Estimated by a model fitted to DFT

[surrogate HSE06 hybrid DFT] beta-trisilicon tetranitride, In atom occupying a Si lattice site paired with a Nb atom occupying a Si lattice site (remark: shallow levels aren't counted): transition level ε(1-/0) measured from the VBM = 3.77 eV
[estimated HSE06 hybrid DFT] wurtzite zinc monoxide, C atom occupying an O lattice site paired with a Li interstitial defect (remark: shallow levels aren't counted): transition level ε(1+/3+) measured from the VBM = 0.4 eV
[estimated HSE06 hybrid DFT] 4H-carborundum, I atom occupying a Si lattice site paired with a vanadium atom occupying a C lattice site (remark: shallow levels aren't counted): transition level ε(3+/4+) measured from the VBM = 0.41 eV
[ML-estimated HSE06 hybrid DFT] zincblende Si0.5Ge0.5, B atom occupying a Ge lattice site paired with a Cr interstitial defect, an ordered alloy (remark: shallow levels aren't counted): transition level ε(0/1+) measured from the VBM = 0.39 eV
[ML-estimated HSE06 hybrid DFT] CuAu-I ordered InGaAs2 (space group P-4m2), La on Ga's site next to P on Ga's site, an ordered alloy (remark: shallow levels aren't counted): transition level ε(0/1+) measured from the VBM = 0.49 eV
[estimated HSE06 hybrid DFT] elemental silicon-I, N at a substitutional site paired with Pd at a substitutional site (remark: shallow levels aren't counted): transition level ε(1-/0) measured from the VBM = 0.62 eV
[ML-estimated HSE06 hybrid DFT] wurtzite GaN (space group P63mc), Na on Ga's site next to Y on Ga's site (remark: shallow levels aren't counted): transition level ε(1-/0) measured from the VBM = 0.69 eV
[ML-HSE06 hybrid DFT] zinc-blende AlAs (space group F-43m), Cu on Al's site next to Sr on Al's site (remark: shallow levels aren't counted): transition level ε(2-/1-) measured from the VBM = 0.94 eV
[surrogate HSE06 hybrid DFT] low quartz (silicon(IV) oxide), Al atom occupying a Si lattice site paired with a Se atom occupying an O lattice site (remark: shallow levels aren't counted): transition level ε(2+/3+) measured from the VBM = 0.89 eV
[estimated HSE06 hybrid DFT] ferroelectric orthorhombic hafnium(IV) oxide, Hf vacancy paired with a K interstitial defect (remark: shallow levels aren't counted): transition level ε(1-/1+) measured from the VBM = 1.46 eV
[ML-predicted HSE06 hybrid DFT] alpha-aluminum(III) oxide, C atom occupying an Al lattice site paired with a Se atom occupying an O lattice site (remark: shallow levels aren't counted): transition level ε(4-/3-) measured from the VBM = 7.32 eV
[ML-HSE06 hybrid DFT] monoclinic gallium sesquioxide, B atom occupying a Ga lattice site paired with a Ni interstitial defect (remark: shallow levels aren't counted): transition level ε(1+/2+) measured from the VBM = 2.58 eV
[ML-predicted HSE06 hybrid DFT] wurtzite AlN (space group P63mc), Sb on Al's site next to interstitial Na (remark: shallow levels aren't counted): transition level ε(1+/3+) measured from the VBM = 2.89 eV
[ML-HSE06 hybrid DFT] ordered Hf0.5Zr0.5O2 (space group Pc), Cr interstitial defect paired with the O self-interstitial, an ordered alloy (remark: shallow levels aren't counted): transition level ε(2-/1-) measured from the VBM = 4.09 eV
[ML-HSE06 hybrid DFT] rutile SnO2 (space group P42/mnm), In on Sn's site next to Si on Sn's site (remark: shallow levels aren't counted): transition level ε(0/1+) measured from the VBM = 0.4 eV
[ML-predicted HSE06 hybrid DFT] alpha-quartz GeO2 (space group P3121), Al on Ge's site next to Se on O's site (remark: shallow levels aren't counted): transition level ε(1-/0) measured from the VBM = 2.92 eV